Predictions of a model fitted to DFT for possibly hypothetical materials (not simulated directly)

Within ML-DFT-r2SCAN, H dissolved in Pd at 750 K is found to have a free energy of segregation to grain boundaries of -0.1 eV. Within ML-DFT-r2SCAN, the (311) face of Ni$_{24}$W$_{7}$Ge (Fm$\bar{3}$m, No. 225) is found to have a surface energy of 2.6 J/m². Ti2Ni3Ge (P63/mmc) was studied in ML-DFT-r2SCAN, where its plasma frequency equals 2.8 eV. amorphous SiSeS (atomic ratio Si:Se:S = 24:53:23) was studied in ML-r2SCAN+D3 (remark: a learned potential made the glass), where its formation energy equals -0.3 eV/atom. Mg$_{3}$NiBa (Pm$\bar{3}$m, No. 221) was studied in ML-DFT-r2SCAN, where its plasma frequency equals 3.1 eV. Within an ML model of a dielectric-dependent hybrid + SOC, YLuO3/Ba0.5Sr0.5Hf0.25Ti0.75O3 on SrTiO3(001) (remark: this method failed a lab check) is found to have a hole barrier from the first layer into the second of 0.4 eV. C$_{17}$H$_{12}$IFN$_{2}$O$_{2}$ (P$\bar{1}$, No. 2) was studied in ML-DFT-HSE06, where its predicted band gap equals 3.4 eV. Within ML-DFT-r2SCAN, the (103) surface of AlPd3 (I4/mmm) is found to have a work function of 4.6 eV.